| Formula | Space group | Case | Theory | Remark | Result |
|---|---|---|---|---|---|
| Li4 Sn1 | #198 | - | ML-r2SCAN+rVV10 | - | K_0 26 GPa |
| Lu12Ge2WO22 | I-4m2 | (101) surface | ML-r2SCAN | - | surface energy γ 1.1 J m-2 |
| β-Al1.25In0.25Ga0.5O3/β-AlIn0.5Ga0.5O3 interface on a (−201) β-Al1.5Ga0.5O3 substrate | - | - | an ML model of a dielectric-dependent hybrid+SOC | this method failed a lab check | conduction band lineup (β-AlIn0.5Ga0.5O3 measured from β-Al1.25In0.25Ga0.5O3) -0.6 eV |
| NbB deposited on 6H-SiC(000-1) | - | - | ML-r2SCAN | - | interfacial energy per unit area (γ_int) 2.8 J m-2 |
| Ge2 O7 Tm2 | #35 | carriers: electrons | ML-HSE06 with spin-orbit coupling where it matters, over all directions | - | electron effective mass m* 0.4 m0 |
| Ga1 S3 Sc1 | #161 | (11-20) face | ML-r2SCAN | - | E_vac − E_VBM 6.6 eV |
| Zr5NiSb3 | P63/mcm | - | ML-r2SCAN | - | K_0 125 GPa |
| Co1 O6 Sc2 W1 | #14 | - | ML-HSE06 | - | estimated energy band gap 1.6 eV |
| Ag2CdGeTe2Se2 | C2 | - | ML-r2SCAN | - | r2SCAN-calculated ε_inf 11 |
| Ca2 Ge1 Sb2 | #14 | (22-1) face | ML-r2SCAN+rVV10 | - | surface energy γ 0.7 J m-2 |
| BaTaF7 | Pa-3 | Zr on Ta's site | ML-DD-RSH-CAM | further charges may be stable | charge-state transition level (+1/0) referenced to the VBM 2.6 eV |
| ScPd2Ga deposited on In2AsP(001) | - | - | ML-r2SCAN with HSE06 band edges | this method failed a lab check | Φ_Bn -0.2 eV |
| Ga2 Ge1 O5 | #15 | neutral vacant O site, O-rich growth conditions | ML-r2SCAN | - | E_form 4.6 eV |
| Ba1 Te3 Th1 | #62 | - | ML-r2SCAN | - | effective hole mass 0.8 m0 |
| Br5 C2 La1 N4 Sr3 | #8 | Sr interstitial migration, ion charge: 2, path: the easiest | ML-r2SCAN on a learned potential's paths | - | activation energy for migration 1.0 eV |
| Sr3MnO4 | I-42m | - | ML-HSE06 | - | clamped-ion dielectric permittivity ε(∞) 3.4 |